Machine-learning estimates for known or invented materials.

In0.1875Al0.8125As0.4375P0.5625/Ge on GaAs(110) by ML-HSE06 + spin-orbit coupling (remark: this method failed a lab check) → conduction-band offset (Ge minus In<sub>0.1875</sub>Al<sub>0.8125</sub>As<sub>0.4375</sub>P<sub>0.5625</sub>) 0.00 eV
Al0.09375Sn0.90625/Hg0.5Zn0.5S on Hg0.5625Zn0.4375S0.5Se0.5(110) by ML-HSE06 + spin-orbit coupling (remark: this method failed a lab check) → conduction-band offset (Hg<sub>0.5</sub>Zn<sub>0.5</sub>S minus Al<sub>0.09375</sub>Sn<sub>0.90625</sub>) -0.78 eV
GaP/Al<sub>0.6875</sub>Ga<sub>0.3125</sub>As<sub>0.375</sub>Sb<sub>0.625</sub> heterojunction on a (110) InP substrate by ML-HSE06 + spin-orbit coupling (remark: this method failed a lab check) → conduction-band offset (Al<sub>0.6875</sub>Ga<sub>0.3125</sub>As<sub>0.375</sub>Sb<sub>0.625</sub> minus GaP) 0.65 eV
In<sub>0.3125</sub>Ga<sub>0.6875</sub>As/GaAs heterojunction on a (001) Zn<sub>0.5625</sub>Cd<sub>0.4375</sub>S substrate by ML-HSE06 + spin-orbit coupling (remark: this method failed a lab check) → conduction-band offset (GaAs minus In<sub>0.3125</sub>Ga<sub>0.6875</sub>As) 0.32 eV
Al<sub>0.75</sub>Ga<sub>0.25</sub>As/In<sub>0.3125</sub>Al<sub>0.375</sub>Ga<sub>0.3125</sub>As heterojunction on a (001) AlP<sub>0.4375</sub>Sb<sub>0.5625</sub> substrate by ML-HSE06 + spin-orbit coupling (remark: this method failed a lab check) → conduction-band offset (In<sub>0.3125</sub>Al<sub>0.375</sub>Ga<sub>0.3125</sub>As minus Al<sub>0.75</sub>Ga<sub>0.25</sub>As) -0.26 eV
In<sub>0.625</sub>Ga<sub>0.375</sub>As<sub>0.875</sub>Sb<sub>0.125</sub>/In<sub>0.875</sub>Ga<sub>0.125</sub>As heterojunction on a (001) GaAs substrate by ML-HSE06 + spin-orbit coupling (remark: this method failed a lab check) → conduction-band offset (In<sub>0.875</sub>Ga<sub>0.125</sub>As minus In<sub>0.625</sub>Ga<sub>0.375</sub>As<sub>0.875</sub>Sb<sub>0.125</sub>) -0.13 eV
In0.5625Ga0.4375As/GaAs on In0.25Al0.75Sb(001) by ML-HSE06 + spin-orbit coupling (remark: this method failed a lab check) → conduction-band offset (GaAs minus In<sub>0.5625</sub>Ga<sub>0.4375</sub>As) 0.08 eV
Ge/In<sub>0.875</sub>Al<sub>0.125</sub>P heterojunction on a (001) Ge substrate by ML-HSE06 + spin-orbit coupling (remark: this method failed a lab check) → conduction-band offset (In<sub>0.875</sub>Al<sub>0.125</sub>P minus Ge) 0.06 eV
In<sub>0.5</sub>Ga<sub>0.5</sub>Sb/In<sub>0.5625</sub>Ga<sub>0.4375</sub>As heterojunction on a (001) In<sub>0.6875</sub>Ga<sub>0.3125</sub>Sb substrate by ML-HSE06 + spin-orbit coupling (remark: this method failed a lab check) → conduction-band offset (In<sub>0.5625</sub>Ga<sub>0.4375</sub>As minus In<sub>0.5</sub>Ga<sub>0.5</sub>Sb) -0.71 eV
In0.25Ga0.75As0.75Sb0.25/In0.5Al0.5As on In0.375Al0.625As(001) by ML-HSE06 + spin-orbit coupling (remark: this method failed a lab check) → conduction-band offset (In<sub>0.5</sub>Al<sub>0.5</sub>As minus In<sub>0.25</sub>Ga<sub>0.75</sub>As<sub>0.75</sub>Sb<sub>0.25</sub>) 0.33 eV
CdS<sub>0.9375</sub>Te<sub>0.0625</sub>/InAs<sub>0.125</sub>P<sub>0.875</sub> heterojunction on a (001) InP substrate by ML-HSE06 + spin-orbit coupling (remark: this method failed a lab check) → conduction-band offset (InAs<sub>0.125</sub>P<sub>0.875</sub> minus CdS<sub>0.9375</sub>Te<sub>0.0625</sub>) 0.14 eV
AlAs<sub>0.6875</sub>Sb<sub>0.3125</sub>/In<sub>0.4375</sub>Al<sub>0.5625</sub>As heterojunction on a (001) In<sub>0.25</sub>Al<sub>0.75</sub>As substrate by ML-HSE06 + spin-orbit coupling (remark: this method failed a lab check) → conduction-band offset (In<sub>0.4375</sub>Al<sub>0.5625</sub>As minus AlAs<sub>0.6875</sub>Sb<sub>0.3125</sub>) -0.09 eV
In<sub>0.9375</sub>Ga<sub>0.0625</sub>As/InAs<sub>0.8125</sub>P<sub>0.1875</sub> heterojunction on a (001) InAs<sub>0.25</sub>P<sub>0.75</sub> substrate by ML-HSE06 + spin-orbit coupling (remark: this method failed a lab check) → conduction-band offset (InAs<sub>0.8125</sub>P<sub>0.1875</sub> minus In<sub>0.9375</sub>Ga<sub>0.0625</sub>As) 0.09 eV
Al<sub>0.375</sub>Ga<sub>0.625</sub>As/Al<sub>0.5625</sub>Ga<sub>0.4375</sub>As<sub>0.3125</sub>P<sub>0.6875</sub> heterojunction on a (001) GaAs substrate by ML-HSE06 + spin-orbit coupling (remark: this method failed a lab check) → conduction-band offset (Al<sub>0.5625</sub>Ga<sub>0.4375</sub>As<sub>0.3125</sub>P<sub>0.6875</sub> minus Al<sub>0.375</sub>Ga<sub>0.625</sub>As) -0.31 eV
In<sub>0.6875</sub>Al<sub>0.3125</sub>As<sub>0.6875</sub>P<sub>0.3125</sub>/Al<sub>0.5</sub>Ga<sub>0.5</sub>As<sub>0.25</sub>Sb<sub>0.75</sub> heterojunction on a (001) GaSb substrate by ML-HSE06 + spin-orbit coupling (remark: this method failed a lab check) → conduction-band offset (Al<sub>0.5</sub>Ga<sub>0.5</sub>As<sub>0.25</sub>Sb<sub>0.75</sub> minus In<sub>0.6875</sub>Al<sub>0.3125</sub>As<sub>0.6875</sub>P<sub>0.3125</sub>) 0.63 eV
GaP<sub>0.375</sub>Sb<sub>0.625</sub>/In<sub>0.25</sub>Al<sub>0.75</sub>As<sub>0.625</sub>P<sub>0.375</sub> heterojunction on a (001) GaAs substrate by ML-HSE06 + spin-orbit coupling (remark: this method failed a lab check) → conduction-band offset (In<sub>0.25</sub>Al<sub>0.75</sub>As<sub>0.625</sub>P<sub>0.375</sub> minus GaP<sub>0.375</sub>Sb<sub>0.625</sub>) -0.16 eV
In0.375Ga0.625P0.5Sb0.5/MgS0.1875Se0.8125 on ZnSe0.25Te0.75(001) by ML-HSE06 + spin-orbit coupling (remark: this method failed a lab check) → conduction-band offset (MgS<sub>0.1875</sub>Se<sub>0.8125</sub> minus In<sub>0.375</sub>Ga<sub>0.625</sub>P<sub>0.5</sub>Sb<sub>0.5</sub>) 0.55 eV
AlAs0.1875Sb0.8125/In0.875Al0.125P on InP(001) by ML-HSE06 + spin-orbit coupling (remark: this method failed a lab check) → conduction-band offset (In<sub>0.875</sub>Al<sub>0.125</sub>P minus AlAs<sub>0.1875</sub>Sb<sub>0.8125</sub>) -0.44 eV
AlAs/InAs<sub>0.5</sub>P<sub>0.5</sub> heterojunction on a (001) GaAs<sub>0.25</sub>Sb<sub>0.75</sub> substrate by ML-HSE06 + spin-orbit coupling (remark: this method failed a lab check) → conduction-band offset (InAs<sub>0.5</sub>P<sub>0.5</sub> minus AlAs) -0.56 eV
GaSb/In<sub>0.8125</sub>Al<sub>0.1875</sub>As<sub>0.5</sub>Sb<sub>0.5</sub> heterojunction on a (001) InAs substrate by ML-HSE06 + spin-orbit coupling (remark: this method failed a lab check) → conduction-band offset (In<sub>0.8125</sub>Al<sub>0.1875</sub>As<sub>0.5</sub>Sb<sub>0.5</sub> minus GaSb) -0.41 eV
Al<sub>0.25</sub>Ga<sub>0.75</sub>As<sub>0.6875</sub>P<sub>0.3125</sub>/CdS heterojunction on a (001) GaAs substrate by ML-HSE06 + spin-orbit coupling (remark: this method failed a lab check) → conduction-band offset (CdS minus Al<sub>0.25</sub>Ga<sub>0.75</sub>As<sub>0.6875</sub>P<sub>0.3125</sub>) -0.96 eV
InP/AlAs<sub>0.8125</sub>Sb<sub>0.1875</sub> heterojunction on a (001) In<sub>0.75</sub>Ga<sub>0.25</sub>As substrate by ML-HSE06 + spin-orbit coupling (remark: this method failed a lab check) → conduction-band offset (AlAs<sub>0.8125</sub>Sb<sub>0.1875</sub> minus InP) 0.39 eV
Al<sub>0.3125</sub>Ga<sub>0.6875</sub>As<sub>0.6875</sub>Sb<sub>0.3125</sub>/AlAs<sub>0.0625</sub>Sb<sub>0.9375</sub> heterojunction on a (001) AlAs<sub>0.4375</sub>Sb<sub>0.5625</sub> substrate by ML-HSE06 + spin-orbit coupling (remark: this method failed a lab check) → conduction-band offset (AlAs<sub>0.0625</sub>Sb<sub>0.9375</sub> minus Al<sub>0.3125</sub>Ga<sub>0.6875</sub>As<sub>0.6875</sub>Sb<sub>0.3125</sub>) 0.39 eV
Al<sub>0.5</sub>Ga<sub>0.5</sub>As<sub>0.5</sub>P<sub>0.5</sub>/In<sub>0.6875</sub>Ga<sub>0.3125</sub>P heterojunction on a (110) Ge substrate by ML-HSE06 + spin-orbit coupling (remark: this method failed a lab check) → conduction-band offset (In<sub>0.6875</sub>Ga<sub>0.3125</sub>P minus Al<sub>0.5</sub>Ga<sub>0.5</sub>As<sub>0.5</sub>P<sub>0.5</sub>) -0.23 eV
Cd<sub>0.25</sub>Zn<sub>0.75</sub>O/AlN heterojunction on a (0001) Al<sub>0.3125</sub>Ga<sub>0.6875</sub>N substrate by ML-HSE06 + spin-orbit coupling (remark: this method failed a lab check) → conduction-band offset (AlN minus Cd<sub>0.25</sub>Zn<sub>0.75</sub>O) 1.72 eV
Ge<sub>0.90625</sub>Sn<sub>0.09375</sub>/InP heterojunction on a (001) GaAs substrate by ML-HSE06 + spin-orbit coupling (remark: this method failed a lab check) → conduction-band offset (InP minus Ge<sub>0.90625</sub>Sn<sub>0.09375</sub>) 0.01 eV
In<sub>0.25</sub>Ga<sub>0.75</sub>P/ZnSe heterojunction on a (001) GaAs substrate by ML-HSE06 + spin-orbit coupling (remark: this method failed a lab check) → conduction-band offset (ZnSe minus In<sub>0.25</sub>Ga<sub>0.75</sub>P) -0.14 eV
GaAs/Si<sub>0.53125</sub>Ge<sub>0.46875</sub> heterojunction on a (001) Si<sub>0.25</sub>Ge<sub>0.75</sub> substrate by ML-HSE06 + spin-orbit coupling (remark: this method failed a lab check) → conduction-band offset (Si<sub>0.53125</sub>Ge<sub>0.46875</sub> minus GaAs) -0.26 eV
GaP/AlAs0.625P0.375 on Al0.25Ga0.75P(001) by ML-HSE06 + spin-orbit coupling (remark: this method failed a lab check) → conduction-band offset (AlAs<sub>0.625</sub>P<sub>0.375</sub> minus GaP) -0.55 eV
In<sub>0.25</sub>Al<sub>0.75</sub>As<sub>0.125</sub>P<sub>0.875</sub>/AlP heterojunction on a (001) Al<sub>0.8125</sub>Ga<sub>0.1875</sub>P substrate by ML-HSE06 + spin-orbit coupling (remark: this method failed a lab check) → conduction-band offset (AlP minus In<sub>0.25</sub>Al<sub>0.75</sub>As<sub>0.125</sub>P<sub>0.875</sub>) -0.09 eV
Hg<sub>0.4375</sub>Zn<sub>0.5625</sub>S/ZnSe heterojunction on a (001) GaSb substrate by ML-HSE06 + spin-orbit coupling (remark: this method failed a lab check) → conduction-band offset (ZnSe minus Hg<sub>0.4375</sub>Zn<sub>0.5625</sub>S) 0.73 eV
In<sub>0.125</sub>Ga<sub>0.875</sub>As/In<sub>0.125</sub>Ga<sub>0.875</sub>As<sub>0.375</sub>P<sub>0.625</sub> heterojunction on a (001) In<sub>0.1875</sub>Al<sub>0.8125</sub>As<sub>0.0625</sub>P<sub>0.9375</sub> substrate by ML-HSE06 + spin-orbit coupling (remark: this method failed a lab check) → conduction-band offset (In<sub>0.125</sub>Ga<sub>0.875</sub>As<sub>0.375</sub>P<sub>0.625</sub> minus In<sub>0.125</sub>Ga<sub>0.875</sub>As) 0.35 eV